compound	method	remark	estimated Tauc band gap [eV]
amorphous B2O3-TiO2 (38.7 mol% TiO2, balance B2O3)	ML-r2SCAN with HSE06's shift	a learned potential made the glass; this method failed a lab check	4.70
amorphous S42Ge19Te39	ML-r2SCAN with HSE06's shift	a learned potential made the glass; this method failed a lab check	0.97
amorphous ZnO-WO3-SiO2 (21 mol% WO3 and 16 mol% SiO2, balance ZnO)	ML-r2SCAN with HSE06's shift	a learned potential made the glass; this method failed a lab check	4.07
amorphous Al0.81Si0.19O0.8N0.53	ML-r2SCAN with HSE06's shift	a learned potential made the glass; this method failed a lab check	4.72